Approximate values from a learned model for materials that may not exist.

Q: What does ML-r2SCAN+rVV10 give for orthorhombic BaYAgSe3(001) surface (Cmcm)?
A: The estimated surface bandgap Eg is 1.49 eV.

Q: What does ML-r2SCAN meta-GGA give for the (01-1) surface of triclinic CaLiO2(O2) (P-1)?
A: The estimated surface bandgap Eg is 1.27 eV.

Task: estimate the ML-r2SCAN+U result for hexagonal Mg2Ni3O8(10-10) surface (P63mc).
Answer: estimated surface bandgap Eg 0.07 eV

Q: What does ML-r2SCAN+rVV10 give for orthorhombic La3InS6(110) surface (Cmc21)?
A: The estimated surface bandgap Eg is 2.17 eV.